ML estimates for possibly hypothetical materials:

Bi₂CaB₄O₁₀ (P2₁/c), V_O defect
functional: ML-HSE06 hybrid DFT
remark: further charges may be stable
(0/1+) donor level above the valence band: 2.87 eV

orthorhombic NiGe(101)/β-BaCu₄S₃(010) interface
functional: ML-r2SCAN+rVV10
remark: this method failed a lab check
ideal work of separation (W_sep): 1.14 J m⁻²

amorphous Fe70B22Co8
functional: ML-r2SCAN meta-GGA
remark: a learned potential made the glass
density: 7.41 g/cm³

PbIn₂F₆ (P-3m1)
functional: ML-r2SCAN+U
effective mass (holes): 2.11 m₀